Machine-learning estimates, not calculations

At the surrogate HSE06 level, the S_N–Mn_i complex in wurtzite AlN shows an E_b ((S_N–Mn_i)•••• formed from S_N• + Mn_i•••, energy released on pairing) of -1.69 eV. According to estimated HSE06, the La_Hf–Sb_Zr complex in monoclinic ordered Hf0.5Zr0.5O2 (Pc) (chemically ordered alloy) has an E_b ((La_Hf–Sb_Zr)•• formed from La_Hf• + Sb_Zr•, energy released on pairing) of 0.06 eV. At the estimated HSE06 level, the Mn_Ge–Si_Ge complex in quartz-type GeO2 shows an E_b ((Mn_Ge–Si_Ge)′ formed from Mn_Ge′ + Si_Ge×, energy released on pairing) of 0.15 eV. At the ML-predicted HSE06 level, the Te_Si–Co_i complex in diamond cubic Si shows an E_b ((Te_Si–Co_i)• formed from Te_Si× + Co_i•, energy released on pairing) of 0.45 eV.